Properties predicted by machine learning for known or invented materials (not first-principles results).

formula	theory	remark	work of separation [J/m²]
anti-rutile-type Ti$_2$N(111) with a Cu(001) overlayer	ML-r2SCAN+rVV10	this method failed a lab check	2.86
TaN(10−11) (ε-TaN type) with a CuAu(101) overlayer	ML-r2SCAN+rVV10	this method failed a lab check	2.52
CrB-type YSi(010) with an Os(0001) overlayer	ML-r2SCAN+rVV10	this method failed a lab check	3.11
rutile-type SnO$_2$(101) with an In(101) overlayer	ML-r2SCAN+rVV10	this method failed a lab check	1.40
Ta(110) on HfSi2(111) (C49 structure)	ML-r2SCAN+rVV10	this method failed a lab check	4.01
Ta-terminated TaN(10−12) (tungsten carbide type) with a Cd(0001) overlayer	ML-r2SCAN+rVV10	this method failed a lab check	2.52
CrB-type TaB(111) with a Ni(111) overlayer	ML-r2SCAN+rVV10	this method failed a lab check	4.83
ThH2-type Pt$_2$Si(101) with a Ta(110) overlayer	ML-r2SCAN+rVV10	this method failed a lab check	4.08
olivine-type BeAl$_2$O$_4$(101) with a TiN(001) overlayer	ML-r2SCAN+rVV10	this method failed a lab check	1.32
NiAl(110) on ZnO(10−10) (wurtzite structure)	ML-r2SCAN+rVV10	this method failed a lab check	1.67
rock salt-type NaF(001) with a CuAu(101) overlayer	ML-r2SCAN+rVV10	this method failed a lab check	0.39
Fe2P-type Pd$_2$Si(10−11) with an In(101) overlayer	ML-r2SCAN+rVV10	this method failed a lab check	1.91